Predictions of a model fitted to DFT for known or invented materials:

ML-HSE06 predicts that Cd30SiSe32 (P-43m) has an estimated band gap of 1.45 eV.

ML-HSE06 gives Mn2Ga11Tc15Ru3N4 (R3m) an estimated band gap of 0.00 eV.

ML-HSE06 predicts that Hf2N2S (Immm) has an estimated band gap of 3.16 eV.

ML-HSE06 predicts that Cd2VMoO6 (Fmm2) has an estimated band gap of 1.18 eV.

ML-HSE06 gives Pa3As2O10 (C2/m) an estimated band gap of 0.09 eV.

ML-HSE06 predicts that TlBiAsCl3 (P-3) has an estimated band gap of 1.80 eV.

ML-HSE06 gives Ti2PtPb5Se11 (Immm) an estimated band gap of 0.59 eV.

ML-HSE06 predicts that Ga2AlO4 (R3m) has an estimated band gap of 3.42 eV.

ML-HSE06 gives BaCaCrF7 (Cmm2) an estimated band gap of 5.82 eV.

ML-HSE06 gives BiCoVO5 (Pm) an estimated band gap of 3.34 eV.

ML-HSE06 predicts that Ti11OsO24 (Pmmm) has an estimated band gap of 1.64 eV.

ML-HSE06 predicts that Y2SnBi4Se7S9 (P-1) has an estimated band gap of 1.32 eV.

ML-HSE06 predicts that Cu2IrAuC (P4/mmm) has an estimated band gap of 0.00 eV.

ML-HSE06 gives TlSr2CuO5 (P4/mmm) an estimated band gap of 0.11 eV.

ML-HSE06 predicts that BeMnO2 (P3221) has an estimated band gap of 3.78 eV.

ML-HSE06 predicts that SnNiZr(AsO4)3 (R3c) has an estimated band gap of 2.30 eV.